Estimates for ideal, clean interfaces

At the surrogate r²SCAN+rVV10 level, Sr-ended SrZrO₃(101) covered by Pb(111) (remark: this method failed a lab check: a work of adhesion's change between two substrates) shows a reversible work per unit area to separate the interface into two free surfaces of 0.58 J/m^2.

According to surrogate r²SCAN+rVV10, a film of Ta₂AlC(0001) on La₄Ti₃O₁₂(01-12) (remark: this method failed a lab check: work of separation) has a work per unit area to separate the interface into two free surfaces of 1.72 J/m^2.

According to surrogate r²SCAN+rVV10, a film of LiI(100) on CuAlTe₂(001) has a work per unit area to separate the interface into two free surfaces of 0.19 J/m^2.

At the surrogate r²SCAN+rVV10 level, MoSi-ended Mo₃Si(001) covered by Y(0001) (remark: this method has passed no lab check, and failed one on pairs that react) shows a reversible work per unit area to separate the interface into two free surfaces of 3.19 J/m^2.

According to surrogate r²SCAN+rVV10, TiAl-ended Ti₃AlC(001) covered by Sc(0001) (remark: this method has passed no lab check, and failed one on pairs that react) has a reversible work per unit area to separate the interface into two free surfaces of 3.02 J/m^2.

According to surrogate r²SCAN+rVV10, F-43m Li2AgSb(110) on Pm-3m Ca3SnO(110) has a work per unit area to separate the interface into two free surfaces of 1.1 J/m^2.

According to surrogate r²SCAN+rVV10, Fm-3m NbC(100) on F-43m BP(110) (remark: this method failed a lab check: work of separation) has a work per unit area to separate the interface into two free surfaces of 1.3 J/m^2.

According to surrogate r²SCAN+rVV10, a film of RuAl(110) on VB(111) has a work per unit area to separate the interface into two free surfaces of 4.82 J/m^2.

At the surrogate r²SCAN+rVV10 level, Fm-3m Cu(110) on P6/mmm ZrB2(0001) shows a work per unit area to separate the interface into two free surfaces of 3.82 J/m^2.

According to surrogate r²SCAN+rVV10, Pm-3m LuPd(110) on Pm-3m ZrRu(100) has a work per unit area to separate the interface into two free surfaces of 4.06 J/m^2.

According to surrogate r²SCAN+rVV10, Al₂SiO₅(001) covered by NiAl(110) (remark: this method failed a lab check: a work of adhesion's change between two substrates) has a reversible work per unit area to separate the interface into two free surfaces of 1.06 J/m^2.

According to surrogate r²SCAN+rVV10, Pnnm RuP2(101) on P4/nmm NdOCl(001) has a work per unit area to separate the interface into two free surfaces of 0.63 J/m^2.

At the surrogate r²SCAN+rVV10 level, a film of TbMg(100) on TiN(100) shows a work per unit area to separate the interface into two free surfaces of 2.1 J/m^2.

According to surrogate r²SCAN+rVV10, a film of SiGe(110) on SrGd₂O₄(001) has a work per unit area to separate the interface into two free surfaces of 1.35 J/m^2.

According to surrogate r²SCAN+rVV10, a film of LaLuO₃(001) on CsBr(110) has a work per unit area to separate the interface into two free surfaces of 0.71 J/m^2.

According to surrogate r²SCAN+rVV10, a film of K₃Sb(10-10) on RuAl₂(001) has a work per unit area to separate the interface into two free surfaces of 0.75 J/m^2.